- Pr2Pt2O7 pyrochlore, (411) surface: ML-r²SCAN (remark: 4f levels left out) ionisation energy 4.45 eV